Surrogate-model predictions

| compound | system | functional | remark | result |
|---|---|---|---|---|
| SiC | Bi_C bound to a nearest-neighbour C vacancy [-1], 3C | ML-predicted r2SCAN | - | migration enthalpy 5.54 eV |
| rhombohedral LaAlO3 | Ti_La-V_La complex | estimated HSE06 | shallow levels aren't counted | transition level below conduction band (+2/+1) 5.18 eV |
| monoclinic ZrO2 | P_Zr-Ti_Zr pair | surrogate HSE06 | - | binding energy of the pair in charge state -2 0.13 eV |
| m-HfO2 | single As atom replacing O as a nearest neighbour of a single Y atom replacing Hf | estimated HSE06 | shallow levels aren't counted | +2/+1 level relative to the VBM 2.34 eV |
| sphalerite (ZnS) | N at a site normally held by S as a nearest neighbour of interstitial Cl | ML-estimated HSE06 | shallow levels aren't counted | distance of the 0/-2 level below the conduction band 1.45 eV |
| orthorhombic Si2N2O | one Be atom in an interstitial position and substitutional F on the O site on neighbouring sites | ML-predicted HSE06 | - | binding energy (positive if they attract) (Fermi level at mid-gap) 1.81 eV |
| In0.5Ga0.5As, with In and Ga in alternate (001) planes (the real alloy is mostly random) | Ga_As substitutional defect directly beside Mo substituting for In | ML-estimated HSE06 | shallow levels aren't counted | transition level above valence band (0/-1) 0.32 eV |
| anatase (TiO2) | titanium vacancy paired with a nickel atom at an interstitial site | ML-HSE06 | - | binding energy with the Fermi level at mid-gap 1.91 eV |